Estimates, from a fitted model

ML-estimated formation energy [eV/atom]:
NaMn$_{0.2}$Sn$_{1.8}$O$_{4}$: -2.0
FeMg$_{2}$: 0.03
SrCe0.94La0.06O2.975: -3.5
FeP$_{3}$: -0.41
Cs2Se: -1.3
AgEuO$_{2}$: -2.2
NiNb$_{2}$ (P6$_{2}$22, no. 180): -0.15
HfO: -2.8